Predictions of a model fitted to DFT (not simulated directly):

ML-r²SCAN+U gives Cl8CoRb6 (space group No. 225) an energy separation to the next valence band of the same spin of 0.01 eV.
ML-r²SCAN+U+rVV10 predicts that AgBr6CeNa2 (space group No. 5) has an energy separation to the next valence band of the same spin of 0.78 eV.
ML-r²SCAN+U predicts that BH2O10P2V (space group No. 2) has an energy separation to the next valence band of the same spin of 0.05 eV.
ML-r²SCAN+U gives F6IrMg (space group No. 163) an energy separation to the next valence band of the same spin of 0.00 eV.
ML-r²SCAN+U predicts that HO7Sb2V (space group No. 4) has an energy separation to the next valence band of the same spin of 0.08 eV.
ML-r²SCAN+rVV10 predicts that F6InRu (space group No. 12) has an energy separation to the next valence band of the same spin of 0.11 eV.
ML-r²SCAN+U gives MnSiO4 (space group P21/c) an energy separation to the next valence band of the same spin of 0.11 eV.
ML-r²SCAN+U gives SrCo2O4 (space group Pmmn) an energy separation to the next valence band of the same spin of 0.00 eV.
ML-r2SCAN predicts that Fe5NaO8 (space group No. 8) has an energy separation to the next valence band of the same spin of 0.12 eV.
ML-r²SCAN+U predicts that CuCoP2O7 (space group P1) has an energy separation to the next valence band of the same spin of 0.14 eV.
ML-r²SCAN+U predicts that AlB4Co3O24W4 (space group No. 2) has an energy separation to the next valence band of the same spin of 0.02 eV.
ML-r²SCAN+U predicts that Bi2CoO6Sn (space group No. 7) has an energy separation to the next valence band of the same spin of 0.01 eV.
ML-r²SCAN+rVV10 predicts that BGdI2Se2 (space group No. 4) has an energy separation to the next valence band of the same spin of 0.06 eV.
ML-r²SCAN+U gives Sr5VCr2AtO13 (space group P3m1) an energy separation to the next valence band of the same spin of 0.02 eV.
ML-r²SCAN+U gives CdFe2O6Pb (space group No. 146) an energy separation to the next valence band of the same spin of 0.04 eV.
ML-r²SCAN+rVV10 gives Si18H16CuNa2O16 (space group P-1) an energy separation to the next valence band of the same spin of 0.31 eV.
ML-r2SCAN gives CuCaMo2O8 (space group Cm) an energy separation to the next valence band of the same spin of 0.43 eV.
ML-r2SCAN gives CaMgV2As2O10 (space group P2/c) an energy separation to the next valence band of the same spin of 0.00 eV.
ML-r²SCAN+rVV10 predicts that C2CuF6O6Se2 (space group No. 2) has an energy separation to the next valence band of the same spin of 0.43 eV.
ML-r²SCAN+U predicts that C4H8CuN2O6 (space group P21/c) has an energy separation to the next valence band of the same spin of 0.00 eV.
ML-r²SCAN+U gives Sc3Ga2CrO9 (space group P-3m1) an energy separation to the next valence band of the same spin of 0.02 eV.
ML-r2SCAN predicts that Eu2H2IF (space group P4/nmm) has an energy separation to the next valence band of the same spin of 0.00 eV.
ML-r²SCAN+U predicts that Ge7MoW7F46 (space group P-1) has an energy separation to the next valence band of the same spin of 0.08 eV.
ML-r2SCAN predicts that Pb2MnBS5 (space group P1) has an energy separation to the next valence band of the same spin of 0.17 eV.
ML-r²SCAN+U predicts that BCe3O3S3 (space group No. 2) has an energy separation to the next valence band of the same spin of 0.01 eV.
ML-r²SCAN+U gives Mn3Na2O8Zn (space group No. 165) an energy separation to the next valence band of the same spin of 0.01 eV.
ML-r2SCAN predicts that BrF4LiNp (space group No. 12) has an energy separation to the next valence band of the same spin of 0.03 eV.
ML-r²SCAN+U gives MnTiO4 (space group Cccm) an energy separation to the next valence band of the same spin of 0.09 eV.
ML-r2SCAN gives Ba5O13V3 (space group No. 176) an energy separation to the next valence band of the same spin of 0.00 eV.
ML-r²SCAN+U+rVV10 predicts that CoF5KSr (space group No. 15) has an energy separation to the next valence band of the same spin of 0.01 eV.
ML-r²SCAN+rVV10 gives Al2Ga8MnSe13 (space group No. 62) an energy separation to the next valence band of the same spin of 0.00 eV.